Calculated results with some random noise added

formula, space group, system, method, result
ordered Hf₀.₅Zr₀.₅O₂, "Pc, No. 7", "complex of substitutional W on the Hf site and substitutional F on the O site (W_Hf–F_O), modeled as an ordered alloy", approximate HSE06, binding energy (positive if they attract) (F_O(+1) + W_Hf(+2) → F_O–W_Hf(+3)) -0.39 eV
IGZO (InGaZnO₄), "P2/m, No. 10", "complex of a F interstitial defect and a F interstitial defect (Fᵢ–Fᵢ), modeled as an ordered alloy", approximate HSE06, transition level above valence band (0/-2) 1.94 eV